These calculated values have been blurred a little, so none is exact

Task: estimate the approximate HSE06 result for an oxygen vacancy next to hafnium-site silicon in baddeleyite-type HfO$_{2}$.
Answer: transition level above valence band (-1/-2) 4.8 eV